Estimates for ideal, clean interfaces

{"compound": "tetragonal YSi₂(103) on an orthorhombic Ti₃B₄(001) substrate", "method": "ML-r²SCAN+rVV10", "interface separation energy [J m-2]": 2.92}